# ML estimates for possibly hypothetical materials

Ge2Ga3Zn [P-4m2]
functional: ML-r²SCAN
spectral width of the hyperbolic regime: 0.001 eV

Ca3Ti2SnN6 [C2/m], at 300 K
functional: ML-r²SCAN
percent of lattice heat conduction due to interband phonon tunneling: 16.1

Al4As3Pd5Pt3 [P4/mmm]
functional: ML-r²SCAN
ε2^inter(0.75 eV): 41.1

Ca4P2O(101) (I4/mmm)/Ag3VSe4(010) (Pmn2_1) interface
functional: ML-r2SCAN+rVV10
shortest distance across the interface: 2.38 Å